Estimates for ideal, clean interfaces

## PdSi(101) [Pnma]/Zr2Ni(211) [I4/mcm] junction
surrogate r2SCAN+rVV10 results
work of separation per unit area: 3.6 J/m2

## Nb4O5(100) [P4_2/nmc]/Au(110) [Fm-3m] junction
surrogate r2SCAN+rVV10 results
work of separation per unit area: 3 J/m2

## BaAgSb(11-20) [P6_3/mmc]/KO(111) [Cmce] junction
surrogate r2SCAN+rVV10 results
work of separation per unit area: 0.6 J/m2

## Pd(001) deposited on ScN(001)
surrogate r2SCAN+rVV10 results
remark: this method failed its lab check
interface separation energy: 2.1 J/m2